# Output of a DFT surrogate for materials that may not exist (not first-principles results)

We ran ML-HSE06 hybrid DFT on Li₁₆Y₈AlB₇O₃₂ (space group No. 5) and found that its predicted band gap is 6.12 eV.
We ran ML-r2SCAN meta-GGA on a Mn₃Al gate electrode on amorphous HfO₂, with 2 interfacial O atoms per nm² (remark: a learned potential made the glass) and found that its unrelaxed work of separation is 2.72 J/m².
When Rb₄Li₃FeSn₃Te₂Se₆ (space group No. 160) is calculated with an ML model of an optimally tuned hybrid with spin-orbit coupling, the predicted band gap is 1.33 eV.
When a lanthanum dopant on a barium site in Ba₂Y₂O₅ (barium yttrium oxide) (space group No. 12) is calculated with ML-r2SCAN with HSE06 band edges (remark: further charges may be stable), the transition level above valence band (+1/0) is 4.31 eV.
When the SiHgGePt₂S₆(110) surface (space group No. 31) (from the bulk band edges) is calculated with ML-HSE06 hybrid DFT, the ionization energy is 6.11 eV.
We ran ML-r2SCAN+rVV10 on bilayer SnCr₂Se₄ (remark: this method failed a lab check) and found that its work of separation is 0.391 J/m².
We ran ML-r2SCAN+rVV10 with HSE06 band edges on W(110) [Im3̄m] on top of monoclinic CaAl₄O₇(110) (remark: this method failed a lab check) and found that its electron barrier is 1.74 eV.
When the (100) surface of RhNiP (space group Cmce) is calculated with ML-RPBE, the adsorption energy of H by RPBE is -0.14 eV.
We ran ML-r2SCAN meta-GGA on Ca₂CuO₂F₂ (space group No. 139) (remark: without LO-TO splitting) and found that its highest zone-center phonon is 571 cm⁻¹.
We ran ML-r2SCAN meta-GGA on ScNi on diamond(111) and found that its interface energy is 2.34 J/m².
We ran ML-HSE06 + spin-orbit coupling on the AlGaSb (Al fraction 0.8125)/Al₀.₆₂₅Ga₀.₃₇₅As₀.₀₆₂₅Sb₀.₉₃₇₅ heterojunction grown on GaAs(001) (remark: this method failed a lab check) and found that its hole barrier from the first layer into the second is -0.04 eV.
When CaHgO₂ (calcium mercury oxide) (space group No. 166) is calculated with ML-HSE06 hybrid DFT, the predicted band gap is 3.84 eV.